Rough figures, taken from calculations and perturbed at random

Within approximate HSE06, the Y_Hf substitutional defect and substitutional Ti on the Hf site on neighbouring sites in monoclinic HfO2 is found to have a E_B (neutral) of -0.21 eV.

Hf on Si's site next to interstitial F in alpha-quartz SiO2 (P3221) was studied in approximate HSE06 (remark: Hf_Si–F_i can rearrange into a lower defect; F_i can rearrange into a lower defect), where its charge-conserving binding energy for Hf_Si(0) + F_i(-1) → Hf_Si–F_i(-1) equals 0.65 eV.